ML-hybrid DFT (HSE06) predicts that Cr2As2PbSe4S7 (space group #12) has a R (below E_g) of 0.24.

ML-hybrid DFT (HSE06) gives Nb3Sr2KO10 (space group #33) a R (below E_g) of 0.11.

ML-hybrid DFT (HSE06) predicts that LaAlTeO6 (space group P312) has a R (below E_g) of 0.09.

ML-hybrid DFT (HSE06) gives Cu3MgScSe4 (space group P-43m) a R (below E_g) of 0.18.

ML-r²SCAN and r²SCAN+rVV10 gives GeBaP (space group P21) a R (below E_g) of 0.28.

ML-DFT (r2SCAN) predicts that Bi2CaPdO6 (space group Cc) has a R (below E_g) of 0.21.

ML-hybrid DFT (HSE06) predicts that ZnBe4MgS6 (space group #1) has a R (below E_g) of 0.14.

ML-DFT (r2SCAN) gives Zr2PbGeO8 (space group #3) a R (below E_g) of 0.14.

ML-DFT (r2SCAN) gives Na4WO2(PO4)2 (space group P42/nmc) a R (below E_g) of 0.053.

ML-hybrid DFT (HSE06) gives MnHoLiKO5 (space group #31) a R (below E_g) of 0.09.

ML-r²SCAN+U predicts that lanthanum cobalt oxide (space group #62) has a R (below E_g) of 0.22.

ML-hybrid DFT (HSE06) predicts that Sn4Yb3Ca3Ge8N21 (space group #5) has a R (below E_g) of 0.15.